Estimated by a model fitted to DFT

With estimated r2SCAN+rVV10, we obtain for aluminum carbide (0001) on Sb2Te2Se(0001) an ideal work of separation of 0.37 J/m².
With estimated r2SCAN+rVV10, we obtain for chromium dioxide (110) on titanium monosilicide (001) an ideal work of separation of 2.9 J/m².
Calculations on Fe(110) on Ta-ended Ta2N(10−11) (ε-Fe2N structure) with estimated r2SCAN+rVV10 (remark: this method has passed no lab check, and failed one on pairs that react) yield an ideal work of separation of 4.91 J/m².
Calculations on sodium peroxide (0001) on aluminum nitride (0001)A with estimated r2SCAN+rVV10 yield an ideal work of separation of 1.73 J/m².
Calculations on P63mc CdS(11-20) on Pnma Sr3GeO(100) with estimated r2SCAN+rVV10 yield an ideal work of separation of 1.32 J/m².
Calculations on lanthanum monotelluride (100) on pentaniobium trisilicide (110) with estimated r2SCAN+rVV10 yield an ideal work of separation of 1.96 J/m².
Calculations on SrTl(111) on CaAg(001) with estimated r2SCAN+rVV10 yield an ideal work of separation of 1.35 J/m².
With estimated r2SCAN+rVV10, we obtain for CoPt(001) on magnesium scandium sulfide (100) (remark: this method failed a lab check: work of separation) an ideal work of separation of 1.96 J/m².
With estimated r2SCAN+rVV10, we obtain for platinum diselenide (0001) on SiC2N4(111) (remark: this method failed a lab check: work of separation) an ideal work of separation of 0.34 J/m².
Calculations on CuZn(110)/Ti-terminated pentatitanium trisilicide (10−11) (Mn5Si3 structure) with estimated r2SCAN+rVV10 (remark: this method has passed no lab check, and failed one on pairs that react) yield an ideal work of separation of 3.08 J/m².
Calculations on RbHgF3(100) on hafnium oxide (001) [Pbca] with estimated r2SCAN+rVV10 yield an ideal work of separation of 1.84 J/m².
With estimated r2SCAN+rVV10, we obtain for cobalt digermanide (110) on indium(101) an ideal work of separation of 1.93 J/m².
With estimated r2SCAN+rVV10, we obtain for thorium(111) on ZrCoBi(100) (remark: this method failed a lab check: work of separation) an ideal work of separation of 2.52 J/m².
With estimated r2SCAN+rVV10, we obtain for ruthenium diselenide (100) on potassium niobate (100) an ideal work of separation of 0.36 J/m².
Calculations on ScRh3(111) on BaMg2Bi2(0001) with estimated r2SCAN+rVV10 (remark: this method failed a lab check: work of separation) yield an ideal work of separation of 2.07 J/m².
With estimated r2SCAN+rVV10, we obtain for tin tungstate (010) on copper aluminum disulfide (110) an ideal work of separation of 0.46 J/m².
Calculations on P42/mnm CoGa3(001) on P6/mmm LaGa2(10-12) with estimated r2SCAN+rVV10 yield an ideal work of separation of 2.5 J/m².
Calculations on R-3c ZnCO3(10-14) on R-3c TeO3(10-11) with estimated r2SCAN+rVV10 yield an ideal work of separation of 0.69 J/m².
With estimated r2SCAN+rVV10, we obtain for trinickel silicide (100) on scandium tantalate (010) (remark: this method failed a lab check: work of separation) an ideal work of separation of 1.63 J/m².
Calculations on zinc antimonate (100) on indium(I) iodide (010) with estimated r2SCAN+rVV10 yield an ideal work of separation of 0.6 J/m².
Calculations on iron platinum (101) on Fe3Al2Si4(001) with estimated r2SCAN+rVV10 yield an ideal work of separation of 3.77 J/m².
With estimated r2SCAN+rVV10, we obtain for niobium phosphide (001) on monoclinic zirconia(11-1) (remark: this method failed a lab check: work of separation) an ideal work of separation of 2.34 J/m².
Calculations on Ir3Si4(100) on monoclinic molybdenum dioxide (10-1) with estimated r2SCAN+rVV10 yield an ideal work of separation of 2.31 J/m².
With estimated r2SCAN+rVV10, we obtain for magnesium diboride (10-10) on silver indium sulfide (110) (remark: this method failed a lab check: work of separation) an ideal work of separation of 1.58 J/m².
Calculations on indium monotelluride (100) on tetragonal molybdenum dioxide (001) with estimated r2SCAN+rVV10 yield an ideal work of separation of 0.93 J/m².
Calculations on NdPt2(110) on strontium metaniobate (010) with estimated r2SCAN+rVV10 (remark: this method failed a lab check: work of separation) yield an ideal work of separation of 1.6 J/m².
With estimated r2SCAN+rVV10, we obtain for gold(111)/Al-terminated Ta2AlC(0001) (211 MAX structure) (remark: this method has passed no lab check, and failed one on pairs that react) an ideal work of separation of 3.28 J/m².
Calculations on NbIr(101) on Co2FeGa(100) with estimated r2SCAN+rVV10 yield an ideal work of separation of 4.48 J/m².
Calculations on beryllium(0001)/tungsten dioxide (100) (tugarinovite structure) with estimated r2SCAN+rVV10 (remark: this method has passed no lab check, and failed one on pairs that react) yield an ideal work of separation of 1.65 J/m².
Calculations on K2Pt(111) on KLaO2(10-14) with estimated r2SCAN+rVV10 yield an ideal work of separation of 0.29 J/m².
Calculations on magnesium aluminate (100) on magnesium sulfide (100) with estimated r2SCAN+rVV10 yield an ideal work of separation of 1.3 J/m².
Calculations on I4/mmm Pt2Si(101) on R-3m RbHoO2(10-14) with estimated r2SCAN+rVV10 (remark: this method failed a lab check: work of separation) yield an ideal work of separation of 1.05 J/m².